These calculated values have been blurred a little, so none is exact

{"compound": "monoclinic HfO2", "system": "Lu occupying one Hf site next to a single La atom replacing Hf", "method": "approximate HSE06", "remark": "the host may rearrange around La_Hf–Lu_Hf(+1); the host may rearrange around La_Hf(+1)", "binding energy of the complex formed via La_Hf(+1) + Lu_Hf(0) → La_Hf–Lu_Hf(+1) [eV]": 1.42}
{"compound": "β-Ga2O3", "system": "nearest-neighbor pair of hafnium on the gallium site and a beryllium atom occupying a gallium site", "method": "approximate HSE06", "binding energy (positive if they attract) (Fermi level at the host's own trapped hole's level) [eV]": 0.28}
{"compound": "silicon", "system": "nearest-neighbour pair of the In_Si substitutional defect and In occupying one Si site", "method": "approximate HSE06", "binding energy for all-neutral constituents [eV]": 1.46}
{"compound": "wurtzite ZnO", "system": "first-neighbour pair formed by Si substituting for Zn and Na occupying one Zn site", "method": "approximate HSE06", "remark": "a level of Na_Zn may be missing", "binding energy (positive if they attract) (Fermi level at the conduction band's bottom) [eV]": 0.99}
{"compound": "periclase (MgO)", "system": "fluorine on the oxygen site next to scandium substituting for magnesium", "method": "approximate HSE06", "equilibrium binding energy at mid-gap [eV]": -0.74}
{"compound": "4H-SiC", "system": "complex of Be at a Si site and Ge in place of one Si atom", "method": "approximate HSE06", "binding energy for Be_Si(-2) + Ge_Si(0) → Be_Si–Ge_Si(-2) [eV]": -0.49}
{"compound": "α-quartz SiO2", "space_group": "P3221", "system": "Hf substituting for Si adjacent to one F atom in an interstitial position", "method": "approximate HSE06", "remark": "the host may rearrange around Hf_Si–F_i(0); Hf_Si–F_i can rearrange into a lower defect; F_i can rearrange into a lower defect", "reaction energy gain for Hf_Si(0) + F_i(0) → Hf_Si–F_i(0) [eV]": 1.18}
{"compound": "wurtzite GaN", "space_group": "P63mc", "system": "arsenic at a nitrogen site paired with interstitial fluorine", "method": "approximate HSE06", "remark": "As_N–F_i can rearrange into a lower defect; F_i can rearrange into a lower defect", "neutral-state association energy [eV]": 1.1}
{"compound": "monoclinic ZrO2", "space_group": "P21/c", "system": "Ca on Zr's site next to Si on Zr's site", "method": "approximate HSE06", "remark": "the host may rearrange around Ca_Zr–Si_Zr(0); the host may rearrange around Ca_Zr(0)", "E_B (neutral) [eV]": 0.85}
{"compound": "wurtzite AlN", "space_group": "P63mc", "system": "substitutional Y on the Al sublattice beside substitutional Ti on the Al sublattice", "method": "approximate HSE06", "binding energy (attraction positive) for Ti_Al(-1) + Y_Al(0) → Ti_Al–Y_Al(-1) [eV]": -0.12}
{"compound": "zinc-blende GaAs", "space_group": "F-43m", "system": "O substituting for As as a nearest neighbour of O occupying one As site", "method": "approximate HSE06", "remark": "the host may rearrange around O_As–O_As(0); the host may rearrange around O_As(-1)", "reaction energy gain for O_As(-1) + O_As(+1) → O_As–O_As(0) [eV]": 1.65}
{"compound": "rutile SnO2", "space_group": "P42/mnm", "system": "first-neighbour pair formed by a single Sb atom replacing Sn and an empty Sn lattice site", "method": "approximate HSE06", "remark": "the host may rearrange around Sb_Sn–v_Sn(0); Sb_Sn–v_Sn can rearrange into a lower defect; the host may rearrange around v_Sn(-1); v_Sn can rearrange into a lower defect", "charge-conserving binding energy for Sb_Sn(+1) + v_Sn(-1) → Sb_Sn–v_Sn(0) [eV]": 1.64}